Surrogate-model predictions

GaP (F-43m), Mo migration by the interstitial mechanism, zinc-blende, charge +2 by ML-hybrid DFT (HSE06) -> migration barrier 1.43 eV